Output of a DFT surrogate for materials that may not exist (not simulated directly).

Within an ML model of the study of a defect (r2SCAN+rVV10, against HSE06's band edges), interstitial H in Sb8Se9S3 (P-1) (remark: further charges may be stable) is found to have a ΔEf of the defect at midgap under optimal growth conditions for its formation of 0.9 eV.
Within ML-r2SCAN+U+rVV10, the trigonal Cu3 Hf1 O9 Si2 (01-12) surface (P3m1) is found to have an ionization potential of 6.7 eV.
tetragonal Ba12 Ge3 Mg1 Sr1 Te8 (I-42d) was studied in ML-DFT (r2SCAN), where its electronic dielectric permittivity εel (r2SCAN meta-GGA) equals 8.
glassy Sb-Te-Ge (46 at.% Te and 8 at.% Ge, balance Sb) was studied in ML-DFT (r2SCAN) (remark: a learned potential made the glass), where its ε(0) equals 42.
SrCu4Ga4 (I4/m) was studied in ML-DFT (r2SCAN), where its predicted energy band gap equals 0.0 eV.
Within ML-DFT (r2SCAN), tetragonal Ag2 Ge1 Ni1 Si1 (I4mm) is found to have an enthalpy of formation of 0.0 eV per atom.
Within ML-RPBE, the (001) surface of Mg8Ni7RuRh8In8 (I-4m2) is found to have an E_ads(O) from RPBE of 0.2 eV.
Within ML-DFT (r2SCAN), orthorhombic Cd₃V₂O₈ (cadmium vanadium oxide) (Cmce) (temperature: 300) is found to have a direction-averaged phonon thermal conductivity of the isotopically pure crystal at 300 K from the Boltzmann transport equation with r2SCAN of 2.3 W/m·K.
glassy La₂₀.₈Si₁₈.₄O₄₆.₂N₁₄.₆ was studied in ML-DFT (r2SCAN) (remark: a learned potential made the glass), where its formation energy per atom equals -2.9 eV per atom.
Within ML-r2SCAN+rVV10, glassy Ge₄₀.₅O₁₆.₇N₄₂.₉ (remark: a learned potential made the glass) is found to have a modulus of elasticity of 114 GPa.
the interface of β-Al₀.₇₅In₀.₅Ga₀.₇₅O₃ with β-Al₁.₂₅In₀.₂₅Ga₀.₅O₃, (001) orientation, at the in-plane lattice constant of β-Al₀.₂₅In₀.₂₅Ga₁.₅O₃ was studied in an ML model of a dielectric-dependent hybrid with spin–orbit coupling (remark: this method failed a lab check), where its VBO (β-Al₀.₇₅In₀.₅Ga₀.₇₅O₃ relative to β-Al₁.₂₅In₀.₂₅Ga₀.₅O₃) equals 0.3 eV.
amorphous B0.6Si0.4O1.7 on GaN was studied in ML-r2SCAN with hybrid band edges (remark: a learned potential made the glass; this method failed a lab check), where its CBO (B₀.₆Si₀.₄O₁.₇ relative to GaN) equals 4.5 eV.